Surrogate-model predictions for known or invented materials (not calculations).

Q: What does ML-r²SCAN+rVV10 give for AgBS2 (#12)?
A: The effective mass of holes is 0.89 m_0.

Task: estimate the ML-DFT-r2SCAN result for Cs4Ti3Cr4Bi3N3O20 (#1).
Answer: effective mass of holes 15.3 m_0

Q: What does ML-r²SCAN+rVV10 give for AgCu3Ga4Te8 (P1)?
A: The effective mass of holes is 0.46 m_0.

Task: estimate the ML-DFT-r2SCAN result for ZnSbF5 (#15).
Answer: effective mass of holes 2.61 m_0

Q: What does ML-DFT-r2SCAN give for K3PdO3 (P-1)?
A: The effective mass of holes is 15.7 m_0.

Task: estimate the ML-r²SCAN+rVV10, averaged at 300 K result for beryllium selenide (#186).
Answer: mean hole effective mass m_h* 0.69 m_0

Task: estimate the ML-DFT-r2SCAN result for Ag2MoIn2S6 (#4).
Answer: effective mass of holes 1.68 m_0

Task: estimate the ML-r²SCAN+U+rVV10 result for RbMn2Tl3Ge2I3Cl9 (#147).
Answer: effective mass of holes 1.65 m_0

Task: estimate the ML-r²SCAN+rVV10 result for Cs3BiBr6 (P42/m).
Answer: effective mass of holes 4.4 m_0

Q: What does ML-r²SCAN+rVV10 give for Cs2OsBrCl5 (#107)?
A: The effective mass of holes is 3.8 m_0.

Task: estimate the ML-r²SCAN+U+rVV10 result for rubidium nickel tribromide (#62).
Answer: effective mass of holes 2.66 m_0

Task: estimate the ML-DFT-r2SCAN result for barium uranate(IV) (#1).
Answer: effective mass of holes 6.0 m_0